Machine-learning estimates, not calculations

When hexagonal Tm(101̄0)/trigonal MgI₂(0001) is calculated with estimated r²SCAN+rVV10 (remark: this method failed a lab check: work of separation), the interface separation energy is 0.58 J/m².
We ran estimated r²SCAN+rVV10 on rhombohedral Bi(011̄2)/orthorhombic NiSi(011) and found that its interface separation energy is 1.33 J/m².
When cubic ZrW₂(110)/monoclinic TaSb₂(201̄) is calculated with estimated r²SCAN+rVV10, the interface separation energy is 3.26 J/m².
When Fm-3m HoS(100) on Fd-3m Ti2C(100) is calculated with estimated r²SCAN+rVV10, the interface separation energy is 1.8 J/m².
When cubic LaZn(110)/hexagonal ZrNi₃(0001) is calculated with estimated r²SCAN+rVV10, the interface separation energy is 2.95 J/m².
When orthorhombic TaB(111)/orthorhombic IrGe(011) is calculated with estimated r²SCAN+rVV10, the interface separation energy is 3.72 J/m².
We ran estimated r²SCAN+rVV10 on tetragonal NbTe₄(100)/cubic Mo₃Ga(110) and found that its interface separation energy is 2.63 J/m².
When Fm-3m Yb(100) on P-3m1 Co2AlSi2(01-11) is calculated with estimated r²SCAN+rVV10, the interface separation energy is 2.42 J/m².